Surrogate-model predictions

formula; space group; system; theory; remark; result
HfZrO4; Pc; one Fe atom in place of a host Zr atom in the first coordination shell of a single Hf vacancy, an ordered alloy; estimated HSE06; -; binding energy (positive if they attract) (between neutral defects) 0.55 eV
InGaZnO4; -; Co interstitial [+1], ordered crystalline; surrogate HSE06; -; migration barrier 0.45 eV
hexagonal La2O3; P-3m1; Sc on La's site next to interstitial La; ML-HSE06; shallow levels aren't counted; ε(+3/+2) referenced to the valence band edge 4.27 eV
β-Ga2O3; C2/m; Si at a site normally held by Ga immediately neighbouring substitutional Sc on the Ga site; surrogate HSE06; -; binding energy (positive if they attract) (Fermi level at mid-gap) 0.07 eV
SiC; F-43m; Fe interstitial [+3], 3C; surrogate r2SCAN; -; diffusion barrier 3.02 eV
beta-Si3N4; P63/m; carbon replacing a silicon atom next to phosphorus at a nitrogen site; surrogate HSE06; -; pair binding energy at total charge +2 3.12 eV
HfO2; P21/c; migration of interstitial iron, monoclinic, charge +3; ML-HSE06; -; migration barrier 3.29 eV
TiC; -; vacancy-mediated Cu_C (V_C partner), rock-salt; ML-predicted r2SCAN; -; kinetic barrier to long-range diffusion 4.23 eV
wurtzite ZnO; -; nearest-neighbour pair of an extra Cr atom between lattice sites and F on the O sublattice; estimated HSE06; -; E_B (neutral) 0.1 eV
3C-GaP; -; Cd_Ga-F_i pair; estimated HSE06; -; energy lowering upon pairing, Cd_Ga(-1) + F_i(+1) → Cd_Ga–F_i(0) 0.48 eV
zinc-blende CdTe; -; In_Cd substitution next to Y in place of one Cd atom; estimated HSE06; -; E_B (neutral) -0.22 eV
Al2O3; -; interstitially diffusing Te in charge state 0, corundum; ML-predicted HSE06; -; hopping barrier for long-range diffusion 1.49 eV
CuAu-I ordered InGaAs2; P-4m2; O_As-Sc_In complex, an ordered alloy; estimated HSE06; -; E_B (neutral) 0.38 eV
monoclinic ZrO2; P21/c; interstitial O directly beside an interstitial F atom; ML-HSE06; shallow levels aren't counted; transition level above valence band (+1/-1) 1.48 eV
diamond cubic Si; -; single Ag atom replacing Si in the first coordination shell of a single Cl interstitial; ML-estimated HSE06; -; binding energy (positive if they attract) (between neutral defects) 1.56 eV
diamond; -; Ni atom at an interstitial site beside Pd on the C site; ML-predicted HSE06; -; binding energy (attraction positive) for Pd_C(-1) + Ni_i(0) → Pd_C–Ni_i(-1) 2.6 eV
GaSb; F-43m; P interstitial with charge +1, zinc-blende; estimated r2SCAN; -; hopping barrier for long-range diffusion 0.61 eV
zinc-blende GaAs; -; germanium atom occupying a gallium site paired with tantalum substituting for gallium; ML-estimated HSE06; shallow levels aren't counted; charge transition level (+2/+1) below the conduction band minimum 0.71 eV
cubic BN; -; C on B's site next to interstitial Cl; surrogate HSE06; shallow levels aren't counted; 0/-2 thermodynamic level (from VBM) 5.4 eV
quartz-type GeO2; -; vanadium interstitial complexed with Ge-site Be; ML-predicted HSE06; shallow levels aren't counted; transition level above valence band (0/-1) 4.38 eV
w-AlN; -; nearest-neighbor pair of Mn substituting for Al and Ca replacing an Al atom; ML-predicted HSE06; shallow levels aren't counted; transition level for +1/0 relative to the VBM 1.17 eV
CoSi2; Fm-3m; vacancy-mediated arsenic diffusion, fluorite-type, on Si's site, paired with a vacancy of Si; ML-predicted r2SCAN; -; migration barrier 1.9 eV
hafnon, HfSiO4; -; Zn_Hf substitutional defect next to the Mo_Si substitutional defect; ML-HSE06; -; fixed-charge binding energy for Mo_Si(+2) + Zn_Hf(-1) → Mo_Si–Zn_Hf(+1) 1.2 eV
TiO2; I41/amd; migration of interstitial hydrogen, anatase, charge -1; ML-predicted r2SCAN; -; long-range migration barrier 0.67 eV